Estimates, from a fitted model

compound | ML-estimated incompressibility [GPa]
B4N: 213
BaCaAsF: 43.6
Gd0.3Y0.7: 39.8
Hf2Co: 115
Nd10Bi8O27: 87
Hf4Ta0.9V0.1C4.7: 255
Zr3N: 139
SrS0.7O0.3: 62